Rough figures, taken from calculations and perturbed at random.

The short answer is that the approximate r2SCAN energy relative to the main interface site (as an interstitial, in the interior of Ge) for interstitial chlorine at the interface of GaAs grown on (110)-oriented germanium (incorporated dose: 1.46x10^14 at/cm2) is 0.37 eV.
The conduction offset (film less substrate) that approximate r2SCAN+rVV10 with HSE06 band edges assigns to cubic KI(100) on top of rhombohedral AlF3(01-12) is about -1.11 eV.
The short answer is that the approximate r2SCAN segregation energy (from the interior of GaN) for Bi replacing N at the interface between AlN and the GaN(0001) substrate (incorporated dose: 0.71x10^14 at/cm2) is about -0.03 eV.
Method: approximate r2SCAN (VASP, relaxed); property: segregation energy from the bulk; structure: the Sb-doped a-Ti0.50(Si,Ge)0.50/Si0.5Ge0.5 contact (sample 7, dopant on Ge site 3 in plane 1, with 2 Ge and 2 Si neighbors); value: about -1.10 eV.
